Values estimated by a neural network.

[ML-r2SCAN+rVV10] bilayer HfSTe (remark: this method failed a lab check): work of separation = 0.289 J/m²
[ML-r2SCAN+rVV10] bilayer HfOBr (remark: this method failed a lab check): work of separation = 0.253 J/m²
[ML-r2SCAN+rVV10] bilayer BaSb₂F₁₂ (remark: this method failed a lab check): work of separation = 0.284 J/m²
[ML-r2SCAN+rVV10] bilayer Y₃Te₂ (remark: this method failed a lab check): work of separation = 0.392 J/m²
[ML-r2SCAN+rVV10] bilayer Fe(OH)₂ (remark: this method failed a lab check): work of separation = 0.590 J/m²
[ML-r2SCAN+rVV10] bilayer ZrTeSe4 (remark: this method failed a lab check): work of separation = 0.274 J/m²
[ML-r2SCAN+rVV10] bilayer Bi₂Te₂S (remark: this method failed a lab check): work of separation = 0.289 J/m²
[ML-r2SCAN+rVV10] bilayer MnAs₂Se₄ (remark: this method failed a lab check): work of separation = 0.307 J/m²
[ML-r2SCAN+rVV10] bilayer HfGeTe₄ (remark: this method failed a lab check): work of separation = 0.345 J/m²
[ML-r2SCAN+rVV10] bilayer VAgP₂S₆ (remark: this method failed a lab check): work of separation = 0.249 J/m²
[ML-r2SCAN+rVV10] bilayer MoMgTeO₆ (remark: this method failed a lab check): work of separation = 0.513 J/m²
[ML-r2SCAN+rVV10] bilayer CdInGaSe4 (remark: this method failed a lab check): work of separation = 0.272 J/m²
[ML-r2SCAN+rVV10] bilayer TiNbBr₄ (remark: this method failed a lab check): work of separation = 0.220 J/m²
[ML-r2SCAN+rVV10] bilayer Mn₃Te₄ (remark: this method failed a lab check): work of separation = 0.505 J/m²
[ML-r2SCAN+rVV10] bilayer AlGeTe (remark: this method failed a lab check): work of separation = 0.241 J/m²
[ML-r2SCAN+rVV10] bilayer InSiSe (remark: this method failed a lab check): work of separation = 0.250 J/m²
[ML-r2SCAN+rVV10] bilayer Mn₃Ni₄ (remark: this method failed a lab check): work of separation = 0.401 J/m²
[ML-r2SCAN+rVV10] bilayer LuSeBr (remark: this method failed a lab check): work of separation = 0.224 J/m²
[ML-r2SCAN+rVV10] bilayer HfSb₂Te₄ (remark: this method failed a lab check): work of separation = 0.315 J/m²
[ML-r2SCAN+rVV10] bilayer CuSe₂F (remark: this method failed a lab check): work of separation = 0.341 J/m²
[ML-r2SCAN+rVV10] bilayer Fe₂Si₂O₅(OH)₄ (space group 1) (remark: this method failed a lab check): work of separation = 0.478 J/m²
[ML-r2SCAN+rVV10] bilayer SrHSe (remark: this method failed a lab check): work of separation = 0.327 J/m²
[ML-r2SCAN+rVV10] bilayer VOBr₂ (remark: this method failed a lab check): work of separation = 0.235 J/m²
[ML-r2SCAN+rVV10] bilayer CdPSe₃ (remark: this method failed a lab check): work of separation = 0.249 J/m²